Surrogate-model predictions

estimated r2SCAN+rVV10 predicts that a SrMg$_{2}$N$_{2}$ (0001)/rhombohedral InSe (0001) stack has a work of separation of 0.4 J/m².
estimated r2SCAN+rVV10 predicts that a CuS (0001)/NaScO$_{2}$ (0001) stack (remark: this method failed a lab check: work of separation) has a work of separation of 0.7 J/m².
estimated r2SCAN+rVV10 predicts that F-43m BeSe(110) on F-43m GaSb(110) has a work of separation of 0.2 J/m².
estimated r2SCAN+rVV10 predicts that a Ta$_{5}$Si$_{3}$ (110)/Cs$_{2}$TeCl$_{6}$ (100) stack (remark: this method failed a lab check: work of separation) has a work of separation of 0.7 J/m².
estimated r2SCAN+rVV10 predicts that Sr(001) on NiSi(111) (MnP structure) (remark: this method has passed no lab check, and failed one on pairs that react) has a work of separation of 1.9 J/m².
estimated r2SCAN+rVV10 gives a ZnTe (110)/YNiSb (100) stack a work of separation of 0.9 J/m².
estimated r2SCAN+rVV10 gives Bi (0001)/BeO (10−10) (wurtzite structure) (remark: this method failed a lab check: a work of adhesion's change between two substrates) a work of separation of 0.3 J/m².
estimated r2SCAN+rVV10 gives I-42d SiO2(110) on F-43m BeSe(110) a work of separation of 1.6 J/m².
estimated r2SCAN+rVV10 gives a Cr$_{2}$AlC (0001)/K$_{2}$SO$_{4}$ (001) stack (remark: this method failed a lab check: work of separation) a work of separation of 0.4 J/m².
estimated r2SCAN+rVV10 gives Fm-3m Al(111) on Pnma Ir2Si(100) a work of separation of 4.6 J/m².
estimated r2SCAN+rVV10 gives a LuNbO$_{4}$ (110)/ferroelectric orthorhombic ZrO$_{2}$ (210) stack a work of separation of 1.9 J/m².
estimated r2SCAN+rVV10 gives InP(110)/Rb2PtCl6(110) a work of separation of 0.3 J/m².
estimated r2SCAN+rVV10 gives a CuAu$_{3}$ (100)/PdSe$_{2}$ (001) stack (remark: this method failed a lab check: work of separation) a work of separation of 1.5 J/m².
estimated r2SCAN+rVV10 predicts that a Hf$_{3}$AlN (001)/TiSi (001) stack has a work of separation of 2.9 J/m².
estimated r2SCAN+rVV10 gives an Ag$_{2}$F (01-11)/LuRh$_{2}$ (110) stack a work of separation of 2.9 J/m².
estimated r2SCAN+rVV10 gives Ibam SiSe2(100) on Pnna BiNbO4(010) a work of separation of 0.2 J/m².
estimated r2SCAN+rVV10 predicts that Cmcm YGe3(010) on P63/mmc Co(0001) has a work of separation of 3.6 J/m².
estimated r2SCAN+rVV10 gives a TmAu (110)/Co$_{2}$AlSi$_{2}$ (01-11) stack a work of separation of 2.8 J/m².
estimated r2SCAN+rVV10 predicts that a NbRu (110)/NiSb (10-10) stack has a work of separation of 2.6 J/m².
estimated r2SCAN+rVV10 predicts that Cr (110)/B-terminated VB$_{2}$ (0001) (aluminium diboride structure) (remark: this method has passed no lab check, and failed one on pairs that react) has a work of separation of 5.3 J/m².
estimated r2SCAN+rVV10 gives Fd-3m TiW(111) [bcc (111)] on Pm-3m YbHg(111) a work of separation of 2.4 J/m².
estimated r2SCAN+rVV10 predicts that a Nb$_{3}$Sn (100)/V$_{3}$Ge (100) stack has a work of separation of 4 J/m².
estimated r2SCAN+rVV10 gives a TiN (100)/LaAsTe (101) stack (remark: this method failed a lab check: work of separation) a work of separation of 0.7 J/m².
estimated r2SCAN+rVV10 gives a Ti$_{2}$AlC (0001)/TaN (11-20) [P-6m2] stack a work of separation of 4.1 J/m².